Machine-learning estimates, not calculations

* zircon (ZrSiO₄), Fe-Ag pair (Fe_Si–Ag_Si): ML-predicted DFT-HSE06 E_bind ((Ag_Si–Fe_Si)⁺² from Ag_Si⁺¹ + Fe_Si⁺¹, energy cost of separating the pair) 0.16 eV
* 2H-molybdenum(IV) sulfide, C-Re pair (Cᵢ–Re_Mo): surrogate DFT-HSE06 (remark: shallow levels aren't counted) (0/+1) thermodynamic transition level above the valence band edge 0.68 eV
* tetragonal rutile tin(IV) oxide, Li-Ga pair (Liᵢ–Ga_Sn): ML-estimated DFT-HSE06 E_bind (neutral defects, energy cost of separating the pair) 2.88 eV
* ZnS (zinc(II) sulfide) (F4̄3m, cubic), vacancy-assisted diffusion of substitutional Si on Zn sites, zinc-blende, q=0: ML-predicted DFT-HSE06 migration barrier 2.28 eV
* InGaZnO4 (P2/m), Lu on Ga's site next to a vacancy of In, an ordered alloy: ML-predicted DFT-HSE06 (remark: shallow levels aren't counted) (-2/0) thermodynamic transition level above the valence band edge 1.41 eV
* sapphire (aluminium oxide), P-In pair (P_Al–In_Al): surrogate DFT-HSE06 E_bind (n-type limit, EF = Ec, energy cost of separating the pair) -0.01 eV
* bixbyite yttrium(III) oxide, Nb-Ge pair (Nb_Y–Ge_Y): estimated DFT-HSE06 (remark: shallow levels aren't counted) (+1/+3) thermodynamic transition level above the valence band edge 3.2 eV
* monoclinic gallia, N-Si pair (Nᵢ–Si_Ga): ML-predicted DFT-HSE06 E_bind ((Si_Ga–Nᵢ)⁺² from Si_Ga⁺¹ + Nᵢ⁺¹, energy cost of separating the pair) -0.34 eV
* 4H-carborundum (P6₃mc, hexagonal), F-F pair (F_Si–F_C): surrogate DFT-HSE06 E_bind (neutral defects, energy cost of separating the pair) 5 eV
* ZnO (zinc monoxide) (P6₃mc, hexagonal), Feᵢ migration, wurtzite, q=+2: estimated DFT-r2SCAN migration barrier 0.95 eV
* InGaAs2 (P-4m2), H migration by the interstitial mechanism, ordered zinc-blende, charge -1: ML-estimated DFT-HSE06 migration barrier 0.76 eV
* ordered Hf₀.₅Zr₀.₅O₂ (Pc, monoclinic), Ta-Si pair (Ta_Hf–Si_Zr), an ordered alloy: estimated DFT-HSE06 E_bind ((Si_Zr–Ta_Hf)⁻⁴ from Si_Zr⁻² + Ta_Hf⁻², energy cost of separating the pair) -0.07 eV
* alpha-quartz silicon(IV) oxide (P3₂21, trigonal), K-F pair (Kᵢ–Fᵢ): ML-predicted DFT-HSE06 E_bind ((Fᵢ–Kᵢ)⁺¹ from Fᵢ⁰ + Kᵢ⁺¹, energy cost of separating the pair) 0.4 eV
* monoclinic HfO2 (P21/c), Cd on Hf's site next to Mn on Hf's site: ML-predicted DFT-HSE06 (remark: shallow levels aren't counted) (-5/-4) thermodynamic transition level above the valence band edge 5.55 eV
* wurtzite GaN (P63mc), Ge on Ga's site next to P on Ga's site: surrogate DFT-HSE06 (remark: shallow levels aren't counted) (+1/+3) thermodynamic transition level above the valence band edge 2.41 eV
* YOF (yttrium oxide fluoride) (R3̄m, rhombohedral), Zrᵢ migration, rhombohedral, q=0: ML-DFT-HSE06 migration barrier 1.67 eV
* cubic diamond (carbon), Cl-Al pair (Clᵢ–Al_C): ML-predicted DFT-HSE06 E_bind (neutral defects, energy cost of separating the pair) 4.13 eV
* wurtzite aluminium nitride (P6₃mc, hexagonal), K-Sn pair (Kᵢ–Sn_Al): estimated DFT-HSE06 E_bind (neutral defects, energy cost of separating the pair) 2.3 eV
* baddeleyite (zirconium oxide), Ni-Ge pair (Niᵢ–Ge_Zr): surrogate DFT-HSE06 (remark: shallow levels aren't counted) (0/+1) thermodynamic transition level above the valence band edge 2.99 eV
* hexagonal La2O3 (P-3m1), Be on La's site next to a vacancy of O: ML-predicted DFT-HSE06 E_bind ((Be_La–V_O)⁻⁴ from Be_La⁻² + V_O⁻², energy cost of separating the pair) 0.34 eV
* rock-salt magnesium monoxide, Sc-Ge pair (Sc_Mg–Ge_Mg): ML-estimated DFT-HSE06 (remark: shallow levels aren't counted) (-3/-1) thermodynamic transition level above the valence band edge 6.53 eV
* GeO2 (P3121), W migration by the interstitial mechanism, α-quartz, charge +1: ML-estimated DFT-r2SCAN migration barrier 1.25 eV
* zinc-blende Si₀.₅Ge₀.₅ (F4̄3m, cubic), Co-Ga pair (Coᵢ–Ga_Si), an ordered alloy: ML-DFT-HSE06 E_bind ((Ga_Si–Coᵢ)⁰ from Ga_Si⁻¹ + Coᵢ⁺¹, energy cost of separating the pair) 0.41 eV
* h-boron nitride, Co-Ba pair (Coᵢ–Ba_B): ML-predicted DFT-HSE06 E_bind ((Ba_B–Coᵢ)⁺³ from Ba_B⁺¹ + Coᵢ⁺², energy cost of separating the pair) 0.15 eV